Estimates from a network trained on simulations for known or invented materials:

ML-r2SCAN gives FePd14Pt [Amm2] a plasma frequency of 4.7 eV. ML-r2SCAN gives the (010) face of Ni8ZnSi2 [C2/m, monoclinic] a surface energy of 2.1 J/m². ML-r2SCAN gives the (131) surface of ZrTa2C4 [Cmcm] a surface energy of 2.0 J/m². ML-HSE06 + SOC gives the In0.3125Ga0.6875As0.3125Sb0.6875/InAs interface on a (001) InP substrate (remark: this method failed a lab check) a hole barrier from the first layer into the second of 0.6 eV. ML-r2SCAN gives the (0001) face of PbGaSbO6 [P-31c, trigonal] an ionization energy of 7.8 eV. an ML model of a dielectric-dependent hybrid + SOC predicts that the BiInO3/LaLuO3 interface on a (001) SrTiO3 substrate (remark: this method failed a lab check) has an electron barrier from the first layer into the second of 2.6 eV. ML-r2SCAN gives ordered Cs0.5Rb0.5YCdTe3 [Cc, monoclinic] (at T = 300 K) an isotopically pure lattice thermal conductivity of 0.5 W/(m K). ML-r2SCAN gives ordered Sc0.75Al0.25N [Pmn21, orthorhombic] an electron effective mass of 1.0 electron masses.